Rough figures, taken from calculations and perturbed at random

{"formula": "monoclinic HfO2", "case": "Sr-on-Hf substitution in the first coordination shell of Sc at a site normally held by Hf", "xc": "approximate HSE06", "remark": "the host may rearrange around Sc_Hf–Sr_Hf(0); the host may rearrange around Sc_Hf–Sr_Hf(-1)", "transition level above valence band (0/-1) [eV]": 0.72}
{"formula": "3C-SiC", "case": "substitutional O on the C site with O occupying one C site as its nearest neighbour", "xc": "approximate HSE06", "neutral binding energy [eV]": 0.76}
{"formula": "wurtzite GaN", "sg": "P63mc", "case": "P on N's site next to interstitial Ga", "xc": "approximate HSE06", "binding energy for E_F pinned at mid-gap [eV]": 0.66}